1. tetragonal Al3 Cu1 In3 Mg2 Pd2 [I-4m2, tetragonal], (112) face: ML-DFT-r2SCAN WF 4.11 eV
2. cubic Al6 O12 S1 Zn4 [I-43m, cubic]: ML-DFT-r2SCAN average linear thermal expansivity at T = 300 K 2.1 10⁻⁶/K
3. Be12BC7 [R-3]: ML-DFT-r2SCAN (remark: without LO-TO splitting) highest phonon wavenumber at q = 0 (without LO–TO splitting) 1095 cm-1
4. orthorhombic As2 In1 Mg2 Nb1 [Cmcm, orthorhombic], (010) face: ML-r2SCAN+rVV10 WF 3.74 eV
5. melt-quenched amorphous In–Ga–Ge–O (22 at.% In, 13.8 at.% Ga, 3.5 at.% Ge and 60.7 at.% O): ML-r2SCAN+rVV10 (remark: a learned potential made the glass) volumetric mass density 6.15 g/cm3
6. trigonal Hf2 Mo3 Ta1 [P-3m1, trigonal], (0001) face: ML-DFT-r2SCAN WF 3.65 eV
7. AgGaAlP5 [R3]: ML-DFT-r2SCAN effective mass of electrons 0.44 m₀
8. monoclinic Al1 As4 In1 Te6 Y12 [Pm, monoclinic]: ML-r2SCAN+rVV10 ΔEf -1.51 eV per atom
9. SrCo2O3 [P6/mmm]: ML-DFT-r2SCAN bulk modulus 132 GPa
10. orthorhombic Ag3 O5 Rb1 Tm2 [Cmcm, orthorhombic]: ML-DFT-HSE06 ε(0) 11.3
11. HfCu2Au6 [C2/m]: ML-DFT-r2SCAN plasma frequency ωp 4.58 eV
12. orthorhombic Ga2 Ge1 Tc1 [Cmce, orthorhombic]: ML-DFT-r2SCAN bulk modulus 132 GPa
13. orthorhombic In4 Sc5 [Cmce, orthorhombic]: ML-DFT-r2SCAN electron-phonon resistivity at 300 K 57 μΩ cm
14. orthorhombic Ni7 Pt6 [Pnma, orthorhombic]: ML-DFT-r2SCAN plasma frequency ωp 4.29 eV
15. SrCoSbH [P-3m1]: ML-DFT-r2SCAN shear modulus μ 33.5 GPa
16. cubic Al1 Mn1 O1 Ru1 Zr3 [F-43m, cubic]: ML-DFT-r2SCAN bulk modulus 153 GPa
17. TaSi2/AlGaN2 (000-1) interface: ML-r2SCAN with HSE06 band edges (remark: this method failed a lab check) n-type SBH 0.83 eV
18. interface of β-(Al0.375Ga0.625)2O3 with β-(In0.125Ga0.875)2O3 (substrate: β-Al0.25Ga1.75O3(010)): an ML model of a dielectric-dependent hybrid with spin–orbit coupling (remark: this method failed a lab check) valence band offset of β-Al0.75Ga1.25O3 with respect to β-In0.25Ga1.75O3 0.04 eV
19. monoclinic Ti1 W5 [C2/m, monoclinic], (310) face: ML-DFT-r2SCAN E_surf 3.42 J m⁻²
20. Y2Sc4O9 [P63cm], interstitial H: ML-DFT-HSE06 (remark: further charges may be stable) E(+1/0) - E_VBM 3.70 eV
21. hexagonal Mn6 Si10 Ta2 Y1 [P6/mmm, hexagonal]: ML-DFT-r2SCAN electron-phonon resistivity at 300 K 75 μΩ cm
22. Zr4AuZn [P4/mmm]: ML-DFT-r2SCAN plasma frequency ωp 3.42 eV
23. orthorhombic As1 Te2 Zn3 [Pbca, orthorhombic], diffusion of interstitial tellurium, ion charge: 3, path: the easiest: ML-HSE06 on a learned potential's paths migration energy barrier 0.42 eV
24. orthorhombic Au3 Ge1 Y4 [Amm2, orthorhombic]: ML-DFT-r2SCAN bulk modulus 86 GPa